Calculated results with some random noise added

| Compound | Space group | Case | Theory | (+/0) level's depth below the conduction band minimum [eV] |
|---|---|---|---|---|
| monoclinic HfO₂ | P2₁/c, #14 | Ba-W pair (Ba_Hf–W_Hf) | approximate HSE06 | 4.5 |